Estimates for ideal, clean interfaces

Rh2S3(100) (Pbcn) covered by Ba2CaWO6(001) (I4/m) was studied in ML-predicted r2SCAN+rVV10, where its work of separation per unit area equals 1.33 J/m^2.

Within ML-predicted r2SCAN+rVV10, P63/mmc Ti2AlN(0001) on P-3m1 Ba3MgNb2O9(0001) (remark: this method failed a lab check: work of separation) is found to have a work of separation per unit area of 1.86 J/m^2.

Ni3Se2(10-11) (R32) covered by Ti2O(0001) (P-3m1) was studied in ML-predicted r2SCAN+rVV10, where its work of separation per unit area equals 3.48 J/m^2.

Within ML-predicted r2SCAN+rVV10, I4/mcm CsN3(110) on R-3m TlBiTe2(0001) is found to have a work of separation per unit area of 0.19 J/m^2.

Within ML-predicted r2SCAN+rVV10, P-6m2 InSe(0001) on P4/nmm PbClF(001) is found to have a work of separation per unit area of 0.18 J/m^2.

MnGa(001) (P4/mmm) covered by Cu3Au(100) (Pm-3m) was studied in ML-predicted r2SCAN+rVV10, where its work of separation per unit area equals 3.25 J/m^2.

Within ML-predicted r2SCAN+rVV10, BiF3(101) (Pnma) covered by Co(10-10) (P6_3/mmc) (remark: this method failed a lab check: work of separation) is found to have a work of separation per unit area of 0.74 J/m^2.

P-6m2 ZrTe(11-20) on Pnnm InS(010) was studied in ML-predicted r2SCAN+rVV10 (remark: this method failed a lab check: work of separation), where its work of separation per unit area equals 1.44 J/m^2.

BaPd(010) (Cmcm) covered by Mo3B2(110) (P4/mbm) was studied in ML-predicted r2SCAN+rVV10, where its work of separation per unit area equals 1.81 J/m^2.

Fm-3m Au(111) on Im-3m Ta(111) was studied in ML-predicted r2SCAN+rVV10, where its work of separation per unit area equals 4.3 J/m^2.

Within ML-predicted r2SCAN+rVV10, Cu3Sn(100) (Pmmn) covered by YSi2(001) (I4_1/amd) is found to have a work of separation per unit area of 2.05 J/m^2.

Within ML-predicted r2SCAN+rVV10, YSi2(101) (I4_1/amd) covered by YGe3(010) (Cmcm) is found to have a work of separation per unit area of 2.17 J/m^2.

Ta(100) (Im-3m) covered by C(0001) (P6_3/mmc) was studied in ML-predicted r2SCAN+rVV10, where its work of separation per unit area equals 1.5 J/m^2.

a film of CoAl(110) on Ta2Si(101) (CuAl2 type) was studied in ML-predicted r2SCAN+rVV10 (remark: this method has passed no lab check, and failed one on pairs that react), where its interface separation energy equals 3.87 J/m^2.

Pm-3m ScPd3(111) on R-3m Ba3V2O8(0001) was studied in ML-predicted r2SCAN+rVV10 (remark: this method failed a lab check: work of separation), where its work of separation per unit area equals 1.01 J/m^2.

Within ML-predicted r2SCAN+rVV10, HfIr3(111) (Pm-3m) covered by C(0001) (P6_3/mmc) is found to have a work of separation per unit area of 0.73 J/m^2.

Within ML-predicted r2SCAN+rVV10, Im-3m Fe(110) on Pm-3m ScAl3(100) is found to have a work of separation per unit area of 3.77 J/m^2.

Within ML-predicted r2SCAN+rVV10, Ni(110) (Fm-3m) covered by CuAu(001) (P4/mmm) is found to have a work of separation per unit area of 3.93 J/m^2.

Within ML-predicted r2SCAN+rVV10, Mg3Sb2(10-11) (P-3m1) covered by Li(111) (Im-3m) (remark: this method failed a lab check: work of separation) is found to have a work of separation per unit area of 1.08 J/m^2.

Within ML-predicted r2SCAN+rVV10, a film of CoAl(110) on YSi(111) (CrB type) (remark: this method has passed no lab check, and failed one on pairs that react) is found to have an interface separation energy of 2.72 J/m^2.

Within ML-predicted r2SCAN+rVV10, Fd-3m YNi2(100) on C2/m TaAs2(20-1) is found to have a work of separation per unit area of 2.94 J/m^2.

Within ML-predicted r2SCAN+rVV10, PbTe(100) (Fm-3m) covered by Pd(111) (Fm-3m) (remark: this method failed a lab check: work of separation) is found to have a work of separation per unit area of 2.01 J/m^2.

Within ML-predicted r2SCAN+rVV10, LaOF(100) (P4/nmm) covered by Ni3N(0001) (P6_322) (remark: this method failed a lab check: work of separation) is found to have a work of separation per unit area of 1.07 J/m^2.

Within ML-predicted r2SCAN+rVV10, CaHCl(001) (P4/nmm) covered by Li2CN2(101) (I4/mmm) is found to have a work of separation per unit area of 0.23 J/m^2.